Rough figures, taken from calculations and perturbed at random.

We report the approximate DFT (r2SCAN) E(impurity at interface) − E(impurity in bulk Ge) for the lithium interstitial defect at the interface formed by Si₀.₅Ge₀.₅ on the (001) face of germanium (0.78×10¹⁴ atoms/cm²) (remark: the alloy is an ordered stand-in) as about -0.04 eV.
For a substitutional Se impurity (As or P site) at the In₀.₅Al₀.₅As/InP(001) interface (1.43×10¹⁴ atoms/cm²), the approximate hybrid DFT (HSE06) interfacial segregation energy relative to bulk InP is 0.0 eV.
System: substitutional In on Ge or Si sites at the Ge/Si₀.₂₅Ge₀.₇₅(001) interface (0.79×10¹⁴ atoms/cm²) (remark: the alloy is an ordered stand-in); functional: approximate DFT (r2SCAN); interfacial segregation energy relative to bulk Si₀.₂₅Ge₀.₇₅: about -0.1 eV.
The predicted E(impurity at interface) − E(impurity in bulk Si) for the Si/Si₀.₇₅Ge₀.₂₅(001) heterostructure with Sn replacing an interfacial Ge or Si atom (1.66×10¹⁴ atoms/cm²) (remark: the alloy is an ordered stand-in), using approximate DFT (r2SCAN), is about -0.02 eV.
With exchange and correlation described by approximate DFT (r2SCAN), the E(impurity at interface) − E(impurity in bulk Ge) for interstitial Cu at the Ge/Si(110) interface (0.8×10¹⁴ atoms/cm²) (remark: another sort of site lies lower) is -0.38 eV.
With the approximate DFT (r2SCAN) functional, the interfacial segregation energy relative to bulk Si₀.₅Ge₀.₅ for the fluorine interstitial defect at the interface formed by Si₀.₅Ge₀.₅ on the (001) face of silicon (1.69×10¹⁴ atoms/cm²) (remark: the alloy is an ordered stand-in) works out to about 0.1 eV.
The predicted interfacial segregation energy relative to bulk AlAs for H as an interstitial at the interface of AlAs on GaAs(001) (1.56×10¹⁴ per cm²) (remark: a nearly equal site gives another shift), using approximate DFT (r2SCAN), is 0.05 eV.
This section concerns interstitial Cu at the Al₀.₂₅Ga₀.₇₅As/GaAs(001) interface (0.78×10¹⁴ atoms/cm²), whose interfacial segregation energy relative to bulk Al₀.₂₅Ga₀.₇₅As in approximate DFT (r2SCAN) is 0.06 eV.
Property: interfacial segregation energy relative to bulk Si₀.₅Ge₀.₅; system: F as an interstitial at the interface of Si0.5Ge0.5 on Ge(001) (0.78×10¹⁴ per cm²) (remark: the alloy is an ordered stand-in); approximate DFT (r2SCAN) value: about -0.07 eV.
For As substituting for Ge or Si at the Si₀.₅Ge₀.₅/Si(110) heterointerface (1.19×10¹⁴ atoms/cm²) (remark: the alloy is an ordered stand-in), the approximate DFT (r2SCAN) interfacial segregation energy relative to bulk Si₀.₅Ge₀.₅ is 0.0 eV.
In the approximate DFT (r2SCAN) description of Si in place of Al or Ga at the interface of Al0.25Ga0.75N on GaN(0001) (2.85×10¹⁴ per cm²), the interfacial segregation energy relative to bulk Al₀.₂₅Ga₀.₇₅N is about 0.0 eV.
If approximate hybrid DFT (HSE06) is used for substitutional B on Ge or Si sites at the Ge/Si₀.₂₅Ge₀.₇₅(001) interface (1.59×10¹⁴ atoms/cm²) (remark: the alloy is an ordered stand-in), the resulting interfacial segregation energy relative to bulk Si₀.₂₅Ge₀.₇₅ is about -0.19 eV.
At the approximate DFT (r2SCAN) level, the interfacial segregation energy relative to bulk AlAs for Sc in place of Al or Ga at the interface of AlAs on GaAs(001) (0.78×10¹⁴ per cm²) is about 0.10 eV.
